Estimates for ideal, clean interfaces

According to surrogate r²SCAN+rVV10, cubic NaCl(100)/cubic Ag3PO4(100) has a work of separation per unit area of 0.53 J m-2.
At the surrogate r²SCAN+rVV10 level, I4/mmm Sr4As2O(001) on Ama2 Sr2SnS4(010) shows a work of separation per unit area of 0.86 J m-2.
At the surrogate r²SCAN+rVV10 level, hexagonal Cd(10-10)/cubic ZrO2(111) (remark: this method failed a lab check: work of separation) shows a work of separation per unit area of 0.54 J m-2.
According to surrogate r²SCAN+rVV10, rhombohedral NaBiO3(0001)/trigonal La2O2Se(0001) has a work of separation per unit area of 0.63 J m-2.
According to surrogate r²SCAN+rVV10, hexagonal RhTe(10-10)/triclinic Ca2V2O7(001) (remark: this method failed a lab check: work of separation) has a work of separation per unit area of 0.31 J m-2.
According to surrogate r²SCAN+rVV10, Ir(111) on TiSi2(111) (C54 structure) (remark: this method has passed no lab check, and failed one on pairs that react) has an interface separation energy of 4.18 J m-2.
According to surrogate r²SCAN+rVV10, cubic HoHg(110)/cubic Bi4Ge3O12(110) (remark: this method failed a lab check: work of separation) has a work of separation per unit area of 2.88 J m-2.
According to surrogate r²SCAN+rVV10, tetragonal Cu2ZnSnS4(001)/rhombohedral RbLaO2(10-14) has a work of separation per unit area of 1.12 J m-2.
At the surrogate r²SCAN+rVV10 level, Fm-3m Rh(111) on Fd-3m YPt2(100) shows a work of separation per unit area of 3.65 J m-2.
According to surrogate r²SCAN+rVV10, P63/mmc Tm(0001) on Pnma SrGd2O4(100) (remark: this method failed a lab check: work of separation) has a work of separation per unit area of 1.81 J m-2.
According to surrogate r²SCAN+rVV10, hexagonal AcCl3(10-10)/tetragonal SnO2(110) has a work of separation per unit area of 0.87 J m-2.
According to surrogate r²SCAN+rVV10, Cmm2 V2MoO8(010) on I4/mmm Rb2CaH4(001) has a work of separation per unit area of 0.48 J m-2.
According to surrogate r²SCAN+rVV10, cubic ScPd3(110)/trigonal Si3N4(10-10) (remark: this method failed a lab check: work of separation) has a work of separation per unit area of 3.12 J m-2.
According to surrogate r²SCAN+rVV10, cubic VRh3(111)/orthorhombic LaFeO3(110) (remark: this method failed a lab check: work of separation) has a work of separation per unit area of 2 J m-2.
According to surrogate r²SCAN+rVV10, orthorhombic CuSe2(010)/orthorhombic Cu2SnTe3(010) has a work of separation per unit area of 0.28 J m-2.
According to surrogate r²SCAN+rVV10, the ScPO4(100)–Na(110) interface (remark: this method failed a lab check: a work of adhesion's change between two substrates) has an interface separation energy of 0.65 J m-2.
According to surrogate r²SCAN+rVV10, tetragonal TaMoN(001)/TaN(10-10) [P-62m] has a work of separation per unit area of 2.42 J m-2.
At the surrogate r²SCAN+rVV10 level, Pm-3m Fe4N(100) on P21212 Pd7Se4(010) shows a work of separation per unit area of 3.59 J m-2.
According to surrogate r²SCAN+rVV10, W(110) [Pm-3n]/hexagonal AlN(10-10) (remark: this method failed a lab check: work of separation) has a work of separation per unit area of 2.78 J m-2.
At the surrogate r²SCAN+rVV10 level, cubic Fe(110)/orthorhombic K2PtS2(001) (remark: this method failed a lab check: work of separation) shows a work of separation per unit area of 0.51 J m-2.
At the surrogate r²SCAN+rVV10 level, tetragonal MgF2(101)/trigonal PbSb2O6(11-20) shows a work of separation per unit area of 0.84 J m-2.
According to surrogate r²SCAN+rVV10, tetragonal Bi2O2Te(101)/TiO2(110) [P42/mnm] has a work of separation per unit area of 0.49 J m-2.
At the surrogate r²SCAN+rVV10 level, cubic Yb(100)/rhombohedral KDyS2(10-14) (remark: this method failed a lab check: work of separation) shows a work of separation per unit area of 1.09 J m-2.
At the surrogate r²SCAN+rVV10 level, tetragonal MoO2(100)/hexagonal PtSb(10-10) shows a work of separation per unit area of 0.44 J m-2.